These calculated values have been blurred a little, so none is exact

formula  space group  system  functional  remark  result
monoclinic HfO2  P21/c  Al on Hf's site next to Ca on Hf's site  approximate HSE06  the host may rearrange around Al_Hf–Ca_Hf(0); the host may rearrange around Al_Hf(+1); the host may rearrange around Ca_Hf(0)  binding energy of the complex (energy cost of separating the pair) for Fermi level at the host's own trapped hole's level 0.74 eV
c-silicon  -  antimony–nitrogen complex (Sb$_{Si}$–N$_{i}$)  approximate HSE06  -  binding energy of the complex (energy cost of separating the pair) for Sb$_{Si}$[+1] + N$_{i}$[-1] → (Sb$_{Si}$-N$_{i}$)[0] 0.73 eV
C  Fd-3m  O migration by the vacancy mechanism, diamond-cubic, on C's site, paired with a vacancy of C, charge -1, unpaired electrons: 3  approximate HSE06  The lowest form's or the saddle's largest moves, in the smaller cell and then in HSE06, add up to over 0.8 Å, so HSE06's value is less sure; If the spin changes on the way, to 1 unpaired electrons, the barrier in r2SCAN could be as low as 4.81 eV; If the spin changes on the way, to 1 unpaired electrons, the barrier in HSE06 could be as low as 5.16 eV  ΔE$_{m}$ for 3D migration 5.46 eV
m-zirconium dioxide  -  carbon–hafnium complex (C$_{O}$–Hf$_{Zr}$)  approximate HSE06  -  trap level E$_{t}$ − E$_{v}$ (+3/+1) 3.14 eV
zinc-blende GaAs  F-43m  interstitial H  approximate HSE06  -  trap level E$_{t}$ − E$_{v}$ (+1/-1) 0.78 eV
zinc-blende Si$_{0.5}$Ge$_{0.5}$  -  boron–fluorine complex (B$_{Si}$–F$_{i}$), ordered alloy phase  approximate HSE06  B_Si–F_i(0) can rearrange into a lower defect; B_Si–F_i can rearrange into a lower defect  trap level E$_{t}$ − E$_{v}$ (0/-2) 0.14 eV
h-BN  P63/mmc  Be on B's site next to Be on B's site  approximate HSE06  -  trap level E$_{t}$ − E$_{v}$ (+1/0) -0.48 eV
4H-silicon carbide  -  oxygen–fluorine complex (O$_{C}$–F$_{i}$)  approximate HSE06  -  trap level E$_{t}$ − E$_{v}$ (+1/0) 2.69 eV
alpha-quartz SiO2  P3221  As on Si's site next to a vacancy of O  approximate HSE06  -  binding energy of the complex (energy cost of separating the pair) for As$_{Si}$[-1] + v$_{O}$[0] → (As$_{Si}$-v$_{O}$)[-1] 1.45 eV
wurtzite gallium(III) nitride  -  cadmium–iron complex (Cd$_{Ga}$–Fe$_{Ga}$)  approximate HSE06  -  trap level E$_{t}$ − E$_{v}$ (0/-1) 1.04 eV
ordered Hf$_{0.5}$Zr$_{0.5}$O$_{2}$  No. 7  carbon–carbon complex (C$_{O}$–C$_{O}$), ordered alloy phase  approximate HSE06  a level of C_O–C_O may be missing  binding energy of the complex (energy cost of separating the pair) for neutral pair from neutral constituents 5.33 eV
alpha-Al2O3  R-3c  C on O's site next to C on O's site  approximate HSE06  C_O–C_O(-4) may not be converged; a level of C_O–C_O may be missing  binding energy of the complex (energy cost of separating the pair) for Fermi energy at the conduction band edge -0.14 eV
beta-gallium(III) oxide  No. 12  titanium–oxygen complex (Ti$_{Ga}$–O$_{i}$)  approximate HSE06  -  binding energy of the complex (energy cost of separating the pair) for Fermi level at the host's own trapped hole's level -0.48 eV
CaF2  Fm-3m  Na on Ca's site next to interstitial H  approximate HSE06  -  binding energy of the complex (energy cost of separating the pair) for Fermi level at the host's own trapped hole's level 1 eV
cubic indium(III) oxide  -  tin–vacancy complex (Sn$_{In}$–v$_{In}$)  approximate HSE06  -  binding energy of the complex (energy cost of separating the pair) for neutral pair from neutral constituents 0.98 eV
C-type scandia  -  nitrogen–vacancy complex (N$_{O}$–v$_{Sc}$)  approximate HSE06  -  binding energy of the complex (energy cost of separating the pair) for N$_{O}$[+2] + v$_{Sc}$[0] → (N$_{O}$-v$_{Sc}$)[+2] 5.5 eV